Task: estimate the ML-DFT-r2SCAN result for Sr2RhZn6 [P-3m1].
Answer: imaginary dielectric function ε2 (interband only) at 1 eV 41.7